{"compound": "Ba3Si2In6O16(010) surface", "space_group": "#2", "system": "from the bulk band edges", "method": "ML-HSE06 hybrid DFT", "ionization energy [eV]": 6.72}
{"compound": "CuZn2TlO6(10-2) surface", "space_group": "#14", "system": "from the bulk band edges", "method": "ML-HSE06 hybrid DFT", "ionization energy [eV]": 7.28}
{"compound": "VO2", "space_group": "P21/c", "system": "(10-1) surface, from the bulk band edges", "method": "ML-r2SCAN meta-GGA", "ionization energy [eV]": 6.15}
{"compound": "AlFe3Pd2F17(301) surface", "space_group": "#60", "system": "from the bulk band edges", "method": "ML-r²SCAN+U", "ionization energy [eV]": 8.79}
{"compound": "HfZnCo2GeO8(101) surface", "space_group": "#15", "system": "from the bulk band edges", "method": "ML-r2SCAN meta-GGA", "ionization energy [eV]": 6.66}
{"compound": "SnB4S7(010) surface", "space_group": "#31", "system": "from the bulk band edges", "method": "ML-r2SCAN meta-GGA", "ionization energy [eV]": 5.53}
{"compound": "GaMoO4(111) surface", "space_group": "#35", "system": "from the bulk band edges", "method": "ML-r2SCAN meta-GGA", "ionization energy [eV]": 6.45}
{"compound": "SrMn6O11(100) surface", "space_group": "#36", "system": "from the bulk band edges", "method": "ML-r²SCAN+U", "ionization energy [eV]": 4.61}
{"compound": "Nd3BiO6(21-34) surface", "space_group": "#148", "system": "from the bulk band edges", "method": "ML-r2SCAN meta-GGA", "remark": "4f levels left out", "ionization energy [eV]": 3.92}
{"compound": "Sr4GaRuO8(100) surface", "space_group": "#65", "system": "from the bulk band edges", "method": "ML-r2SCAN meta-GGA", "ionization energy [eV]": 3.91}
{"compound": "K2Th2Se5(010) surface", "space_group": "#36", "system": "from the bulk band edges", "method": "ML-r2SCAN meta-GGA", "ionization energy [eV]": 3.68}
{"compound": "ZnLaCuPo3", "space_group": "Pnma", "system": "(011) surface, from the bulk band edges", "method": "ML-HSE06 hybrid DFT", "ionization energy [eV]": 4.84}
{"compound": "Zn8ScGa15O32(0001) surface", "space_group": "#166", "system": "from the bulk band edges", "method": "ML-r2SCAN meta-GGA", "ionization energy [eV]": 6.31}
{"compound": "MgGaAsSe(11-20) surface", "space_group": "#160", "system": "from the bulk band edges", "method": "ML-r2SCAN meta-GGA", "ionization energy [eV]": 5.36}
{"compound": "RaSi7N10(010) surface", "space_group": "#7", "system": "from the bulk band edges", "method": "ML-HSE06 hybrid DFT", "ionization energy [eV]": 6.32}
{"compound": "Ga7AlS12", "space_group": "P-1", "system": "(010) surface, from the bulk band edges", "method": "ML-r2SCAN meta-GGA", "ionization energy [eV]": 6.33}
{"compound": "C13H9ClO4(010) surface", "space_group": "#4", "system": "from the bulk band edges", "method": "ML-r2SCAN meta-GGA", "ionization energy [eV]": 5.67}
{"compound": "iron(II) oxide(11-1) surface", "space_group": "#15", "system": "from the bulk band edges", "method": "ML-HSE06 hybrid DFT", "ionization energy [eV]": 4.45}
{"compound": "NiGeF6(01-12) surface", "space_group": "#148", "system": "from the bulk band edges", "method": "ML-r2SCAN meta-GGA", "ionization energy [eV]": 9.77}
{"compound": "Na4SO5(100) surface", "space_group": "#15", "system": "from the bulk band edges", "method": "ML-HSE06 hybrid DFT", "ionization energy [eV]": 5.08}
{"compound": "SrSiO3", "space_group": "C2/c", "system": "(110) surface, from the bulk band edges", "method": "ML-HSE06 hybrid DFT", "ionization energy [eV]": 7.37}
{"compound": "InGa3S5(0001) surface", "space_group": "#155", "system": "from the bulk band edges", "method": "ML-HSE06 hybrid DFT", "ionization energy [eV]": 5.83}
{"compound": "Rb2RaGa8O14(20-1) surface", "space_group": "#4", "system": "from the bulk band edges", "method": "ML-HSE06 hybrid DFT", "ionization energy [eV]": 7.13}
{"compound": "LaPdBi", "space_group": "F-43m", "system": "(211) surface, from the bulk band edges", "method": "ML-HSE06 hybrid DFT", "ionization energy [eV]": 3.40}